formula	symmetry	case	theory	result
Co7Si3Te9(101)	#7	-	an ML model of the study of adsorption in HSE06 (starting from r²SCAN's structures)	OH adsorption energy (HSE06) -0.37 eV
Zn2Te3Se8(001)	#15	-	ML-r2SCAN	adsorption energy E_ads of S at the r2SCAN level 0.61 eV
Fe3Al8(10-1)	#15	-	ML-BEEF-vdW, on RPBE's structures	N adsorption energy (BEEF-vdW) -1.04 eV
Hf3Zr12TiMo4N20(11-22)	#194	-	ML-r2SCAN	adsorption energy E_ads of S at the r2SCAN level -3.00 eV
Ta4CS5(11-2)	#12	-	ML-BEEF-vdW, on RPBE's structures	N adsorption energy (BEEF-vdW) -0.03 eV
CuGa3As2Te2(113)	#115	-	ML-r2SCAN	adsorption energy E_ads of F at the r2SCAN level -0.50 eV
CrRuIr4(001)	#12	-	ML-r2SCAN	adsorption energy E_ads of F at the r2SCAN level 0.02 eV
SmTa5Hg4(20-1)	#12	-	an ML model of the study of adsorption in HSE06 (starting from r²SCAN+rVV10's structures)	hydrogen adsorption energy calculated with the HSE06 hybrid functional -0.89 eV
ScHf4In(010)	#65	-	ML-RPBE	DFT (RPBE) adsorption energy for H* -0.61 eV
SrCaAl6Ga6Ni42N14	P63mc	(21-30) surface	ML-r2SCAN	adsorption energy E_ads of H at the r2SCAN level -0.79 eV
CoB9(001)	#4	-	ML-RPBE	DFT (RPBE) adsorption energy for H* -0.57 eV
Pt3Po2S2	C2/m	(001) surface	ML-r2SCAN	adsorption energy E_ads of F at the r2SCAN level 0.07 eV
Mg7Sc10Zn3Pd2Pt4(10-10)	#164	-	ML-RPBE	DFT (RPBE) adsorption energy for N* -2.10 eV
Sr2MgAl3(001)	#8	-	ML-RPBE	DFT (RPBE) adsorption energy for H* -0.43 eV
La3BiNSe(11-2)	#11	-	ML-RPBE	DFT (RPBE) adsorption energy for N* -1.09 eV
Ru3Sn(10-10)	#194	-	ML-RPBE	ΔE_HCOO* (RPBE) -0.67 eV